Surrogate-model predictions

theta-Al2O3 [C2/m], As on O's site next to F on O's site; estimated HSE06; pair binding energy for (As_{O}-F_{O})••• from As_{O}•• + F_{O}• (positive means attraction): -0.64 eV